Surrogate-model predictions

MgO, I interstitial in the +3 charge state, rock-salt
functional: ML-estimated r2SCAN
long-range migration barrier: 2.21 eV

rutile TiO2, phosphorus on the oxygen site next to tin substituting for titanium
functional: ML-estimated HSE06
binding energy (positive if they attract) (P_O(-1) + Sn_Ti(0) → P_O–Sn_Ti(-1)): 0.06 eV

α-Al2O3, 0 state of interstitially diffusing Fe
functional: ML-estimated r2SCAN
migration barrier: 2.18 eV

monoclinic ZrO2 (P21/c), 1NN complex of Mn on the Zr sublattice with Mn occupying one Zr site
functional: ML-HSE06
remark: shallow levels aren't counted
energy of the +3/+2 transition above the valence band top: 0.36 eV

HfZrO4 (Pc), single Ga atom replacing Zr in the first coordination shell of an interstitial O atom, an ordered alloy
functional: estimated HSE06
binding energy (positive if they attract) (Ga_Zr(-1) + O_i(0) → Ga_Zr–O_i(-1)): 0.42 eV

monoclinic HfO2 (P21/c), nearest-neighbour pair of an interstitial Co atom and W on the Hf sublattice
functional: ML-HSE06
remark: shallow levels aren't counted
energy of the -2/-3 transition below the conduction band bottom: 0.44 eV

rutile SnO2 (P42/mnm), complex of substitutional C on the O site and one Ca atom in place of a host Sn atom at nearest-neighbour separation
functional: estimated HSE06
remark: shallow levels aren't counted
thermodynamic +2/0 level above the valence band: 2.45 eV

SiO2 (P3221), H(i) [+1], α-quartz
functional: ML-predicted r2SCAN
hopping barrier for long-range diffusion: 0.59 eV

rutile GeO2 (P42/mnm), Mg substituting for Ge with the Y_Ge substitutional defect as its nearest neighbour
functional: ML-HSE06
binding energy (positive if they attract) (Mg_Ge(0) + Y_Ge(+1) → Mg_Ge–Y_Ge(+1)): 1.58 eV

bulk hexagonal BN, Re interstitial with charge -1
functional: ML-estimated r2SCAN
migration energy: 0.66 eV

bixbyite Sc2O3, complex of substitutional Te on the O site and the Sb_Sc substitutional defect at nearest-neighbour separation
functional: surrogate HSE06
remark: shallow levels aren't counted
transition level for +6/+4 relative to the VBM: 0.51 eV

diamond cubic Si, Ni at a substitutional site neighboring the vanadium interstitial
functional: ML-HSE06 hybrid DFT
remark: shallow levels aren't counted
donor level (+/0) below E_c: 0.49 eV